Estimates from a network trained on simulations for materials that may not exist (not simulated directly).

Within ML-r2SCAN+rVV10, Cu2Bi2Po2Te3 (space group P-3m1) is found to have a cohesive energy of 2.92 eV/atom.

Within ML-r2SCAN+rVV10, C13K9IN2O2 (space group P-1, #2) is found to have a cohesive energy of 5.11 eV/atom.